Estimates for ideal, clean interfaces

YbIn(110) grown on BaF2(110) by ML-r2SCAN+rVV10 (remark: this method failed a lab check: work of separation) => W_sep 0.8 J m⁻²
RuSb2(110) grown on Tm2O2S(0001) by ML-r2SCAN+rVV10 => W_sep 0.7 J m⁻²
Be(0001) grown on Cr(100) by ML-r2SCAN+rVV10 => W_sep 3.3 J m⁻²
Ni3P(101) grown on Ag2SiO3(010) by ML-r2SCAN+rVV10 (remark: this method failed a lab check: work of separation) => W_sep 2.1 J m⁻²